Values estimated by a neural network for known or invented materials (not simulated directly).

Calculations on 1L-WSi2N4 in contact with Sn(101) with ML-r²SCAN+rVV10 with HSE06 band edges (remark: this method failed a lab check) yield an electron injection barrier of 1.09 eV.

With ML-r²SCAN+rVV10 with HSE06 band edges, we obtain for 1L-InSe in contact with TiTe2 (remark: this method failed a lab check) an electron injection barrier of 0.92 eV.